Estimated by a model fitted to DFT

ML-predicted r2SCAN+rVV10 gives R-3c LaCuO3(10-14) on R-3 BiI3(01-12) (remark: this method failed a lab check: work of separation) an interfacial work of separation of 0.4 J m⁻².

ML-predicted r2SCAN+rVV10 predicts that the P213 RhSi(111)/Pm-3m YB6(111) interface has an interfacial work of separation of 2.68 J m⁻².

ML-predicted r2SCAN+rVV10 gives the Fd-3m LaNi2(100)/Pnma Ru4Si3(001) interface an interfacial work of separation of 3.46 J m⁻².

ML-predicted r2SCAN+rVV10 predicts that Os(0001) in contact with Ta3N5(110) (remark: this method failed its lab check) has an interfacial work of separation of 2.18 J m⁻².